Estimates for ideal, clean interfaces

ML-r2SCAN+rVV10 gives a Cmcm ZrSi$_2$(001)/I$\bar{4}$2m Zr$_3$GeO$_8$(101) junction (remark: this method failed a lab check: work of separation) an ideal work of separation of 1.57 J m⁻².
ML-r2SCAN+rVV10 predicts that a P6$_3$mc MoN(11$\bar{2}$0)/I4$_1$/amd Mg$_2$NF(101) junction (remark: this method failed a lab check: work of separation) has an ideal work of separation of 1.42 J m⁻².
ML-r2SCAN+rVV10 predicts that a film of Sr(001) on GaN(11$\bar{2}$0) (remark: this method failed its lab check) has an ideal work of separation of 1.58 J m⁻².
ML-r2SCAN+rVV10 gives Fm-3m Ir2P(111) on Pnma YF3(101) (remark: this method failed a lab check: work of separation) an ideal work of separation of 0.37 J m⁻².
ML-r2SCAN+rVV10 predicts that an I4/mmm In(101)/Fm$\bar{3}$m LuN(100) junction (remark: this method failed a lab check: work of separation) has an ideal work of separation of 0.89 J m⁻².
ML-r2SCAN+rVV10 predicts that a Pm$\bar{3}$m NbRh$_3$(100)/P$\bar{4}$2$_1$c Pd$_4$Se(100) junction has an ideal work of separation of 5.11 J m⁻².
ML-r2SCAN+rVV10 predicts that a P6$_3$/mmc Zr$_3$Al$_3$C$_5$(0001)/P6$_3$/m Nb$_3$S$_4$(11$\bar{2}$0) junction has an ideal work of separation of 1.58 J m⁻².
ML-r2SCAN+rVV10 predicts that a Fd$\bar{3}$m LiGa(100)/Fm$\bar{3}$m NaF(100) junction (remark: this method failed a lab check: work of separation) has an ideal work of separation of 0.61 J m⁻².
ML-r2SCAN+rVV10 predicts that a film of Sr(111) on MoO$_2$($\bar{1}$01) (remark: this method has passed no lab check, and failed one on pairs that react) has an ideal work of separation of 2.39 J m⁻².
ML-r2SCAN+rVV10 predicts that a Cmcm SrSn(001)/Pnma SrCO$_3$(001) junction (remark: this method failed a lab check: work of separation) has an ideal work of separation of 0.81 J m⁻².
ML-r2SCAN+rVV10 predicts that a film of Pt(111) on V-ended V$_3$Si(001) (remark: this method has passed no lab check, and failed one on pairs that react) has an ideal work of separation of 5.05 J m⁻².
ML-r2SCAN+rVV10 gives a Pnma PtSi(100)/P6$_3$/mmc Lu(0001) junction an ideal work of separation of 4.26 J m⁻².
ML-r2SCAN+rVV10 predicts that a P6/mmm YSi$_2$(11$\bar{2}$0)/P6$_3$/mmc Ti$_2$AlN(0001) junction has an ideal work of separation of 3.3 J m⁻².
ML-r2SCAN+rVV10 gives a film of Cu$_3$Au(111) on ZnF$_2$(100) (remark: this method has passed no lab check, and failed one on pairs that react) an ideal work of separation of 0.6 J m⁻².
ML-r2SCAN+rVV10 predicts that a P4$_1$32 Mo$_3$Al$_2$C(110)/Fm$\bar{3}$m Ca(110) junction has an ideal work of separation of 2.48 J m⁻².
ML-r2SCAN+rVV10 gives a R$\bar{3}$m B$_{13}$C$_2$(01$\bar{1}$2)/I4/mmm In(101) junction an ideal work of separation of 2.23 J m⁻².